Sr4MnTiO8 (space group Cmmm); ML-hybrid DFT (HSE06); estimated bandgap: 3.12 eV
cryolite-type sodium hexafluorogallate; ML-hybrid DFT (HSE06); estimated bandgap: 8.73 eV